Machine-learning estimates, not calculations

Compound & Theory & Remark & Work of separation [J/m²] \\
\hline
Al(100)/Os(0001) junction & surrogate r2SCAN+rVV10 & - & 4.45 \\
KZnF$_{3}$(110)/HfGeTe$_{4}$(010) junction & surrogate r2SCAN+rVV10 & - & 0.29 \\
P63/mmc Er(0001) on P-4m2 InGaSb2(100) [zincblende (110)] & surrogate r2SCAN+rVV10 & this method failed a lab check: work of separation & 2.19 \\
Nb$_{5}$Si$_{3}$(110)/fcc Co(110) junction & surrogate r2SCAN+rVV10 & - & 4.34 \\
ScSi(010)/MnSb(10$\bar{1}$0) junction & surrogate r2SCAN+rVV10 & - & 1.64 \\
ScAl$_{3}$N$_{4}$(010) [wurtzite (11-20)]/4H SiC(11$\bar{2}$0) junction & surrogate r2SCAN+rVV10 & - & 4.31 \\
GdInO$_{3}$(10$\bar{1}$0)/Ba$_{2}$PdF$_{6}$(100) junction & surrogate r2SCAN+rVV10 & - & 1.7 \\
TiO(20$\bar{1}$)/Tc(10$\bar{1}$0) junction & surrogate r2SCAN+rVV10 & - & 3.35 \\
P-3m1 Ta2C(0001) on I4/mmm In(101) & surrogate r2SCAN+rVV10 & - & 3.27 \\
InSe(0001) (P6$_{3}$/mmc)/RbLuSe$_{2}$(11$\bar{2}$0) junction & surrogate r2SCAN+rVV10 & - & 0.27 \\
Ba$_{2}$Nb$_{5}$O$_{9}$(001)/LaYO$_{3}$(100) junction & surrogate r2SCAN+rVV10 & this method failed a lab check: work of separation & 1.21 \\
Fm-3m TbAs(100) on P-4m2 HgCdTe2(001) [zincblende (100)] & surrogate r2SCAN+rVV10 & this method failed a lab check: work of separation & 0.54 \\
LiPb(11$\bar{2}$0)/NdTe(100) junction & surrogate r2SCAN+rVV10 & - & 0.71 \\
P42/mnm TaO2(100) on I4/mmm In(110) & surrogate r2SCAN+rVV10 & - & 0.47 \\
F-43m LiAlSi(110) on P63/mmc BaAgSb(10-10) & surrogate r2SCAN+rVV10 & - & 0.73 \\
Nb$_{3}$Sn(111)/FeAl$_{6}$(001) junction & surrogate r2SCAN+rVV10 & - & 3.95 \\
In(101)/KBr(110) & surrogate r2SCAN+rVV10 & this method failed a lab check: a work of adhesion's change between two substrates & 0.28 \\
SrGa$_{4}$(101)/Ti(10$\bar{1}$1) junction & surrogate r2SCAN+rVV10 & - & 3.21 \\
TiAl(001)/Ti(10$\bar{1}$1) junction & surrogate r2SCAN+rVV10 & - & 4.51 \\
ZnWO$_{4}$(010)/CaO(100) junction & surrogate r2SCAN+rVV10 & - & 1.05 \\
Y(0001)/LiGaO$_{2}$(100) & surrogate r2SCAN+rVV10 & this method failed a lab check: a work of adhesion's change between two substrates & 2.7 \\
I41md NbAs(001) on I4/mmm Ba2HfS4(001) & surrogate r2SCAN+rVV10 & this method failed a lab check: work of separation & 1.6 \\
Sb(0001)/V-terminated V$_{3}$Si(111) & surrogate r2SCAN+rVV10 & this method has passed no lab check, and failed one on pairs that react & 2.57 \\
LuRh$_{2}$(111)/CaAl$_{4}$O$_{7}$(100) junction & surrogate r2SCAN+rVV10 & this method failed a lab check: work of separation & 1.78 \\
Te$_{2}$O$_{5}$(100)/Be$_{2}$C(111) junction & surrogate r2SCAN+rVV10 & - & 1.93 \\
Fm-3m ThSe(100) on R-3m CaCN2(01-12) & surrogate r2SCAN+rVV10 & this method failed a lab check: work of separation & 0.63 \\
Al(100)/Sr$_{2}$Nb$_{5}$O$_{9}$(001) junction & surrogate r2SCAN+rVV10 & - & 1.06 \\
Mn$_{2}$Au(001)/ZrRu(110) junction & surrogate r2SCAN+rVV10 & - & 3.56 \\
bcc W(111)/MnO$_{2}$(101) junction & surrogate r2SCAN+rVV10 & this method failed a lab check: work of separation & 3.8 \\
LiPb(10$\bar{1}$1)/TiW(100) [bcc (100)] junction & surrogate r2SCAN+rVV10 & - & 2.37 \\
TiRe(110)/Ta$_{4}$AlC$_{3}$(0001) junction & surrogate r2SCAN+rVV10 & - & 5.64 \\
Fm-3m HfN(100) on R-3 Y6WO12(01-12) & surrogate r2SCAN+rVV10 & this method failed a lab check: work of separation & 1.76 \\